crystal & symmetry & functional & remark & result \\
\hline
La8Si5ON14 & P-1, no. 2 & ML-r2SCAN meta-GGA & - & shear modulus 68 GPa \\
Na4MgSeO6 & C2 & ML-r2SCAN+U & - & hole mass 9 m_e \\
tetragonal InGaSb2(001) [zincblende (100)] grown on tetragonal AgLaOS(102) & - & ML-r2SCAN+rVV10 & this method failed a lab check & work of separation 0.8 J/m² \\
GaAs0.1875Sb0.8125/In0.375Al0.625As0.5Sb0.5 on GaAs(001) & - & ML-HSE06 with spin–orbit coupling & this method failed a lab check & electron barrier from the first layer into the second -0.1 eV \\